Estimated by a model fitted to DFT

L12 ThRh3 (110)/orthorhombic CaZrO3 (001) interface | estimated r2SCAN+rVV10 (remark: this method failed a lab check: work of separation) | work of interfacial separation 2.05 J m⁻²
A15 Nb3Au (100)/1T-PtTe2 (0001) interface | estimated r2SCAN+rVV10 | work of interfacial separation 2.21 J m⁻²